Predictions of a model fitted to DFT for possibly hypothetical materials (not calculations).

| Compound | Symmetry | System | Method | Remark | Result |
|---|---|---|---|---|---|
| SrCuGaN2 | #156 | (110) surface | ML-GGA-PBEsol | - | surface energy 0.74 J m⁻² |
| Ag2ZnSnS4(001) [I-42m]/LaN(100) [Fm-3m] heterojunction | - | - | ML-r²SCAN+rVV10 with HSE06 band edges | - | band offset VBM(Ag2ZnSnS4) − VBM(LaN) -0.72 eV |
| Al0.4375Ga0.5625As/Si0.78125Ge0.21875 heterostructure (substrate: GaAs(001)) | - | - | ML-HSE06 + spin-orbit coupling | this method failed a lab check | band offset CBM(Si0.78125Ge0.21875) − CBM(Al0.4375Ga0.5625As) -0.75 eV |
| KPrS2 | #14 | - | ML-r²SCAN+rVV10 | 4f levels left out | predicted band gap 2.50 eV |
| amorphous Al54Si46 oxynitride with 20% N | - | - | ML-r²SCAN | a learned potential made the glass | formation energy -2.59 eV/atom |
| amorphous Al89La11 oxide | - | - | ML-HSE | a learned potential made the glass | predicted Eg (with band tails) 5.29 eV |
| amorphous Sb42Ge24Te27Se7 | - | - | ML-r²SCAN with HSE06's shift | a learned potential made the glass; this method failed a lab check | predicted band gap energy by the Tauc method 0.32 eV |
| MgGe2O5 | Pbam | Mg and Ge on each other's sites, charge: 0 | ML-r²SCAN | - | antisite pair formation energy (nearby sites) 1.51 eV |
| β-AlGaO3/β-In0.5Ga1.5O3 heterostructure (substrate: β-Al0.75In0.25GaO3(010)) | - | - | an ML model of a dielectric-dependent hybrid + spin-orbit coupling | this method failed a lab check | band offset VBM(β-AlGaO3) − VBM(β-In0.5Ga1.5O3) -0.06 eV |
| Hf2Ni3Al | P63/mmc | - | ML-r²SCAN | - | formation energy per atom -0.56 eV/atom |
| PbZr0.5Ti0.5O3/AgTaO3 on BaTiO3(001) | - | - | an ML model of a dielectric-dependent hybrid + spin-orbit coupling | this method failed a lab check | band offset CBM(AgTaO3) − CBM(PbZr0.5Ti0.5O3) -0.23 eV |
| ZrGa8C7 | #166 | (0001) surface | ML-RPBE | - | ΔE_N (RPBE) 1.59 eV |
| cesium nitrate | #160 | - | ML-r²SCAN | - | low-frequency dielectric constant 4.74 |
| LiPa3Ga2Si2O15 | P1 | - | ML-r²SCAN | - | hole effective mass mh* 4.0 mₑ |
| CsRb2VSe4 | Pnma | - | ML-r²SCAN+rVV10 | - | predicted band gap 1.53 eV |
| amorphous Si75Cu25 oxynitride with 20% N | - | - | an ML model of a learned potential | - | mass density ρm 2.73 g/cc |
| Ga2CFe2 | #164 | - | ML-r²SCAN+rVV10 | - | modulus of rigidity (G) 76 GPa |
| Ge20As22Te16Se42 glass (at.%) | - | - | ML-r²SCAN+D3 | a learned potential made the glass | predicted band gap (tail states excluded) 1.41 eV |
| CuAlO(PO4) | C2 | - | ML-r²SCAN | - | formation energy per atom -2.29 eV/atom |
| Si(110)–Mg2Er interface | - | - | ML-r²SCAN with HSE06 band edges | this method failed a lab check; 4f levels left out | Schottky barrier Φn 0.35 eV |
| BaY2Ti3O10 | #11 | - | ML-r²SCAN | without LO-TO splitting | highest-frequency Γ mode without LO–TO splitting 844 cm-1 |
| silica | #62 | (011) surface | ML-r²SCAN | - | ionization potential (IP) 8.96 eV |
| (Y2O3)0.455(Al2O3)0.33(HfO2)0.214 glass | - | - | ML-r²SCAN+rVV10 | a learned potential made the glass | formation energy -3.63 eV/atom |
| Cs2TaTiAs4S16 | C2/c | - | ML-r²SCAN+rVV10 | - | formation energy per atom -0.65 eV/atom |